Estimates for ideal, clean interfaces

{"compound": "niobium carbide (110)/calcium(111) interface", "method": "ML-predicted r2SCAN+rVV10", "remark": "this method has passed no lab check, and failed one on pairs that react", "work of separation [J/m²]": 3.06}
{"compound": "yttrium disilicide (10-10) [P6/mmm] covered by Ir2Si(100) [Pnma]", "method": "ML-predicted r2SCAN+rVV10", "work of separation [J/m²]": 4.95}
{"compound": "NbIr3(100) [Pm-3m] covered by TmTl(111) [Pm-3m]", "method": "ML-predicted r2SCAN+rVV10", "work of separation [J/m²]": 3.92}
{"compound": "zinc metastannate (11-20) [R3c] covered by lanthanum antimonide (100) [Fm-3m]", "method": "ML-predicted r2SCAN+rVV10", "remark": "this method failed a lab check: work of separation", "work of separation [J/m²]": 1.7}
{"compound": "bismuth oxytelluride (101) [I4/mmm] covered by Cu2CdSnTe4(101) [I-42m]", "method": "ML-predicted r2SCAN+rVV10", "work of separation [J/m²]": 0.47}
{"compound": "trivanadium silicide (111) [Pm-3n] covered by tungsten(111) [Im-3m]", "method": "ML-predicted r2SCAN+rVV10", "work of separation [J/m²]": 5.64}
{"compound": "KPrS2(0001) [R-3m] covered by strontium fluoride (111) [Fm-3m]", "method": "ML-predicted r2SCAN+rVV10", "work of separation [J/m²]": 0.32}
{"compound": "potassium tantalate (110)/beryllium(0001) interface", "method": "ML-predicted r2SCAN+rVV10", "remark": "this method failed a lab check: a work of adhesion's change between two substrates", "work of separation [J/m²]": 0.97}
{"compound": "Ba2BiSbO6(10-14) [R-3] covered by tantalum diboride (10-11) [P6/mmm]", "method": "ML-predicted r2SCAN+rVV10", "remark": "this method failed a lab check: work of separation", "work of separation [J/m²]": 1.81}
{"compound": "vanadium nitride (100) [Fm-3m] covered by lanthanum bismuthide (100) [Fm-3m]", "method": "ML-predicted r2SCAN+rVV10", "work of separation [J/m²]": 1.1}
{"compound": "Ti5Te4(100) [I4/m] covered by Ta6S(001) [C2/c]", "method": "ML-predicted r2SCAN+rVV10", "work of separation [J/m²]": 1.84}
{"compound": "CuBS2(110) [I-42d] covered by ytterbium disilicide (11-21) [P6/mmm]", "method": "ML-predicted r2SCAN+rVV10", "remark": "this method failed a lab check: work of separation", "work of separation [J/m²]": 1.33}
{"compound": "silver gallium sulfide (101) [I-42d] covered by Pd4Se(001) [P-42_1c]", "method": "ML-predicted r2SCAN+rVV10", "remark": "this method failed a lab check: work of separation", "work of separation [J/m²]": 1.77}
{"compound": "titanium nickel tin (110) [F-43m] covered by cesium bromide (100) [Pm-3m]", "method": "ML-predicted r2SCAN+rVV10", "work of separation [J/m²]": 0.81}
{"compound": "SrMg2Bi2(10-11) [P-3m1] covered by PdHg(110) [P4/mmm]", "method": "ML-predicted r2SCAN+rVV10", "remark": "this method failed a lab check: work of separation", "work of separation [J/m²]": 1.05}
{"compound": "BaAu2P4(001) [Fddd] covered by cobalt(0001) [P6_3/mmc]", "method": "ML-predicted r2SCAN+rVV10", "remark": "this method failed a lab check: work of separation", "work of separation [J/m²]": 2.77}
{"compound": "tungsten monoboride (001) [I4_1/amd] covered by dimolybdenum carbide (111) [Pbcn]", "method": "ML-predicted r2SCAN+rVV10", "work of separation [J/m²]": 4.06}
{"compound": "InGaAs2(001) [P-4m2] [zincblende (100)] covered by barium oxide (100) [Fm-3m]", "method": "ML-predicted r2SCAN+rVV10", "work of separation [J/m²]": 0.84}
{"compound": "Cmcm ScGe(111) on Pm-3m TmTl(111)", "method": "ML-predicted r2SCAN+rVV10", "work of separation [J/m²]": 1.86}
{"compound": "palladium(111) [Fm-3m] covered by yttrium tetraboride (100) [P4/mbm]", "method": "ML-predicted r2SCAN+rVV10", "work of separation [J/m²]": 3.58}
{"compound": "P63/mmc PtSn(10-10) on Fm-3m LiI(100)", "method": "ML-predicted r2SCAN+rVV10", "remark": "this method failed a lab check: work of separation", "work of separation [J/m²]": 0.32}
{"compound": "C2/c Pd5B2(100) on Pnna BiNbO4(010)", "method": "ML-predicted r2SCAN+rVV10", "remark": "this method failed a lab check: work of separation", "work of separation [J/m²]": 1.39}
{"compound": "PtGeSe(010) [Pca2_1] covered by lead(111) [Fm-3m]", "method": "ML-predicted r2SCAN+rVV10", "remark": "this method failed a lab check: work of separation", "work of separation [J/m²]": 0.92}
{"compound": "RbTbSe2(10-14) [R-3m] covered by Mo3B2(110) [P4/mbm]", "method": "ML-predicted r2SCAN+rVV10", "remark": "this method failed a lab check: work of separation", "work of separation [J/m²]": 1.53}
{"compound": "magnesium diboride (10-11) [P6/mmm] covered by Hf2Te(100) [C2/m]", "method": "ML-predicted r2SCAN+rVV10", "work of separation [J/m²]": 2.04}
{"compound": "barium bismuthate (111) [C2/m] covered by neodymium aluminate (10-14) [R-3c]", "method": "ML-predicted r2SCAN+rVV10", "work of separation [J/m²]": 2.04}
{"compound": "boron(01-12) [R-3m] covered by FeNi(001) [P4/mmm]", "method": "ML-predicted r2SCAN+rVV10", "remark": "this method failed a lab check: work of separation", "work of separation [J/m²]": 4.22}
{"compound": "yttrium orthoaluminate (010)/calcium(001) interface", "method": "ML-predicted r2SCAN+rVV10", "remark": "this method failed a lab check: a work of adhesion's change between two substrates", "work of separation [J/m²]": 2.68}
{"compound": "magnesium oxide (100) [Fm-3m] covered by terbium arsenide (100) [Fm-3m]", "method": "ML-predicted r2SCAN+rVV10", "remark": "this method failed a lab check: work of separation", "work of separation [J/m²]": 0.62}
{"compound": "disilicon dinitride oxide (110)/hafnium(0001) interface", "method": "ML-predicted r2SCAN+rVV10", "remark": "this method failed its lab check", "work of separation [J/m²]": 2.77}
{"compound": "P6/mmm YCu5(10-10) on P4/mmm TaRu(101)", "method": "ML-predicted r2SCAN+rVV10", "work of separation [J/m²]": 3.32}
{"compound": "manganese(II) fluoride (110) [P4_2/mnm] covered by germanium dioxide (101) [P4_2/mnm]", "method": "ML-predicted r2SCAN+rVV10", "work of separation [J/m²]": 1.06}